Sc3NbN4 (Pm-3m), (211) surface; ML-r2SCAN; surface energy per unit area: 2.12 J m-2
AlInO3 (11-20) surface (R-3); ML-r2SCAN; surface energy per unit area: 1.58 J m-2
TaTi15B16 (11-1) surface (C2); ML-r2SCAN; surface energy per unit area: 3.07 J m-2
Co2Zr6N (20-1) surface (C2/m); ML-r2SCAN; surface energy per unit area: 1.79 J m-2
Ir2Zr3Ho (010) surface (Pmc21); ML-r2SCAN; surface energy per unit area: 1.55 J m-2
ZnIrNiFe (0001) surface (R-3); ML-r2SCAN; surface energy per unit area: 1.91 J m-2
InBe6YAsP5 (01-1) surface (P-1); ML-r2SCAN; surface energy per unit area: 0.55 J m-2
Bi2Y2BaO (001) surface (P4/mmm); ML-r2SCAN+rVV10; surface energy per unit area: 0.51 J m-2
Cu5Si2S (40-1) surface (C2/m); ML-PBEsol; surface energy per unit area: 0.71 J m-2
Na2HfTe3 (C2/m), (111) surface; ML-r2SCAN; surface energy per unit area: 0.32 J m-2
AlYB4 (0001) surface (P6/mmm); ML-r2SCAN; surface energy per unit area: 2.00 J m-2
InV8Er3Se9 (11-20) surface (R3m); ML-r2SCAN; surface energy per unit area: 0.88 J m-2